Estimates for ideal, clean interfaces

Q: What does estimated r2SCAN+rVV10 give for a cubic Mo3Si(110)/cubic Ti2C(110) stack?
A: The work of separation per unit area is 4.28 J/m2.

Q: What does estimated r2SCAN+rVV10 give for a bcc Nb(110)/orthorhombic Na2S5(110) stack (remark: this method failed a lab check: work of separation)?
A: The work of separation per unit area is 3.21 J/m2.

Task: estimate the estimated r2SCAN+rVV10 result for a tetragonal Cu2ZnSnSe4(100)/orthorhombic LaAsTe(001) stack.
Answer: work of separation per unit area 1 J/m2

Task: estimate the estimated r2SCAN+rVV10 result for an orthorhombic IrGe(001)/rocksaline MgMoN2(10-10) stack (remark: this method failed a lab check: work of separation).
Answer: work of separation per unit area 1.98 J/m2

Q: What does estimated r2SCAN+rVV10 give for Pnma MoGe2(100) on Pm-3m Ti3AlC(110)?
A: The work of separation per unit area is 4.54 J/m2.

Task: estimate the estimated r2SCAN+rVV10 result for a B2 VTc(110)/trigonal SiO2(10-11) stack (remark: this method failed a lab check: work of separation).
Answer: work of separation per unit area 2.56 J/m2

Q: What does estimated r2SCAN+rVV10 give for MoSi2(101) with a Cr(110) overlayer (remark: this method has passed no lab check, and failed one on pairs that react)?
A: The interface separation energy is 4.1 J/m2.

Task: estimate the estimated r2SCAN+rVV10 result for BaF2(110) with a Pd(001) overlayer (remark: this method failed a lab check: a work of adhesion's change between two substrates).
Answer: interface separation energy 0.54 J/m2

Task: estimate the estimated r2SCAN+rVV10 result for a cubic FeCo(110)/α-Mg3Sb2(10-11) stack (remark: this method failed a lab check: work of separation).
Answer: work of separation per unit area 1.86 J/m2

Task: estimate the estimated r2SCAN+rVV10 result for a monoclinic NbSe3(001)/orthorhombic TiP2S6(110) stack (remark: this method failed a lab check: work of separation).
Answer: work of separation per unit area 0.32 J/m2

Task: estimate the estimated r2SCAN+rVV10 result for a vacancy-ordered double perovskite Cs2ZrCl6(100)/orthorhombic InBr(010) stack.
Answer: work of separation per unit area 0.14 J/m2

Q: What does estimated r2SCAN+rVV10 give for a cubic AlAs(110)/orthorhombic CaTiO3(010) stack?
A: The work of separation per unit area is 0.94 J/m2.

Q: What does estimated r2SCAN+rVV10 give for a cubic BaMoO3(110)/half-Heusler NbFeSb(100) stack (remark: this method failed a lab check: work of separation)?
A: The work of separation per unit area is 1.94 J/m2.

Task: estimate the estimated r2SCAN+rVV10 result for a rhombohedral CsGeI3(11-20)/chalcopyrite-type CuPN2(110) stack.
Answer: work of separation per unit area 0.41 J/m2

Task: estimate the estimated r2SCAN+rVV10 result for a cubic TiRu(100)/hexagonal Ti2InN(0001) stack.
Answer: work of separation per unit area 5.18 J/m2

Q: What does estimated r2SCAN+rVV10 give for Pm-3m SrMg(111) on P-3m1 BaMg2As2(0001) (remark: this method failed a lab check: work of separation)?
A: The work of separation per unit area is 1.04 J/m2.

Task: estimate the estimated r2SCAN+rVV10 result for a rutile IrO2(100)/orthorhombic BaSiO3(001) stack (remark: this method failed a lab check: work of separation).
Answer: work of separation per unit area 1.33 J/m2

Task: estimate the estimated r2SCAN+rVV10 result for a fcc Pt(110)/layered LiNbO2(0001) stack (remark: this method failed a lab check: work of separation).
Answer: work of separation per unit area 1.47 J/m2

Task: estimate the estimated r2SCAN+rVV10 result for Pd(001) on ZrC(001) (rock salt structure) (remark: this method has passed no lab check, and failed one on pairs that react).
Answer: interface separation energy 3.25 J/m2

Task: estimate the estimated r2SCAN+rVV10 result for NiSi(210) with a Na(110) overlayer (remark: this method has passed no lab check, and failed one on pairs that react).
Answer: interface separation energy 1.69 J/m2

Q: What does estimated r2SCAN+rVV10 give for a tetragonal Nb5Se4(110)/hexagonal PdTe(10-10) stack?
A: The work of separation per unit area is 0.77 J/m2.

Q: What does estimated r2SCAN+rVV10 give for P4/nmm InBi(102) on P63/mmc Os(0001)?
A: The work of separation per unit area is 2.24 J/m2.

Q: What does estimated r2SCAN+rVV10 give for a cubic BaMoO3(111)/trigonal CaI2(0001) stack (remark: this method failed a lab check: work of separation)?
A: The work of separation per unit area is 0.35 J/m2.

Task: estimate the estimated r2SCAN+rVV10 result for a cubic Na2S(111)/orthorhombic RbO(001) stack.
Answer: work of separation per unit area 0.22 J/m2

Q: What does estimated r2SCAN+rVV10 give for a tetragonal Ta5Ge3(110)/rhombohedral InSe(0001) stack (remark: this method failed a lab check: work of separation)?
A: The work of separation per unit area is 1.78 J/m2.

Q: What does estimated r2SCAN+rVV10 give for a hexagonal BaNiO3(11-20)/monoclinic ScNbO4(010) stack?
A: The work of separation per unit area is 1.35 J/m2.

Q: What does estimated r2SCAN+rVV10 give for a CsCl-type TbZn(111)/tetragonal Nb3B2(110) stack?
A: The work of separation per unit area is 3.73 J/m2.

Q: What does estimated r2SCAN+rVV10 give for an orthorhombic FeB(001)/tetragonal Ti2N(210) stack?
A: The work of separation per unit area is 4.65 J/m2.

Q: What does estimated r2SCAN+rVV10 give for a tetragonal PdHg(110)/orthorhombic Sc2Te3(001) stack (remark: this method failed a lab check: work of separation)?
A: The work of separation per unit area is 1.06 J/m2.

Q: What does estimated r2SCAN+rVV10 give for a hexagonal Tc(0001)/TiO2(101) (P4_2/mnm) stack (remark: this method failed a lab check: work of separation)?
A: The work of separation per unit area is 2.21 J/m2.

Task: estimate the estimated r2SCAN+rVV10 result for a cubic Ir(111)/hexagonal Be(10-11) stack.
Answer: work of separation per unit area 5.27 J/m2

Task: estimate the estimated r2SCAN+rVV10 result for an orthorhombic BaPbO3(001)/cubic BaZrO3(110) stack.
Answer: work of separation per unit area 2.94 J/m2